Estimated by a model fitted to DFT

Fm-3m SrS(100) on Fm-3m K2PtCl6(100); ML-r²SCAN+rVV10; work of separation: 0.25 J m⁻²
NiSb2(010) on Rb2ZnCl4(010); ML-r²SCAN+rVV10 (remark: this method failed a lab check: work of separation); work of separation: 0.24 J m⁻²
Ba2ZnAs2(010) on SrSi6N8(100); ML-r²SCAN+rVV10; work of separation: 1.66 J m⁻²
Nb5Se4(110) on Mo(100); ML-r²SCAN+rVV10; work of separation: 2.61 J m⁻²
film of Co(0001) on Ta-terminated Ta2B(001) (CuAl2 type); ML-r²SCAN+rVV10 (remark: this method has passed no lab check, and failed one on pairs that react); work of separation: 5.13 J m⁻²
Pm-3m VTc(110) on Pm-3m BaSnO3(110); ML-r²SCAN+rVV10 (remark: this method failed a lab check: work of separation); work of separation: 2.91 J m⁻²
SrMg2N2(0001) on RbSmO2(0001); ML-r²SCAN+rVV10; work of separation: 0.22 J m⁻²
ScAlN2(110) [wurtzite (10-10)] on Tl2PtCl6(110); ML-r²SCAN+rVV10; work of separation: 0.73 J m⁻²
NbTe2(20-1) on HfIr3(111); ML-r²SCAN+rVV10; work of separation: 1.89 J m⁻²
NiAs(10-10) on In(110); ML-r²SCAN+rVV10; work of separation: 1.43 J m⁻²
Pbam Y4C5(010) on Fm-3m BaTe(100); ML-r²SCAN+rVV10 (remark: this method failed a lab check: work of separation); work of separation: 0.89 J m⁻²
Ni3Si(111) on Li(111); ML-r²SCAN+rVV10; work of separation: 2.21 J m⁻²